# Surrogate-model predictions for possibly hypothetical materials (not calculations)

ML-r2SCAN+rVV10 run on BaO3 in Aea2, (001) surface finished: ionization potential = 4.35 eV